(11-1)-oriented FeTiS4·Li2S surface [#2], from the bulk band edges | ML-r2SCAN+U | ionization potential (IP): 5.67 eV
a-ZrO2 covered by V3W | ML-r2SCAN (remark: a learned potential made the glass; this method failed a lab check) | EWF: 3.94 eV
Y3Sc4TiCr16 [F-43m] | ML-r2SCAN | predicted E_g: 0.00 eV
ML GeS/HfTe2 | ML-r2SCAN+rVV10 with HSE06 band edges (remark: this method failed a lab check) | electron barrier height: 1.72 eV
Ca-Rh-In compound CaRh2In [#225], (110) slab | ML-r2SCAN | vacuum work function: 3.50 eV
Al6Nb4PtRh3Y15 [#164] | ML-r2SCAN | predicted E_g: 0.00 eV
lanthanum ruthenium gallium arsenide La2Ru4GaAs3 [#115] | ML-r2SCAN | modulus of rigidity: 57 GPa
zinc titanium selenide Zn12TiSe13 [#82] | ML-HSE06 | predicted E_g: 1.46 eV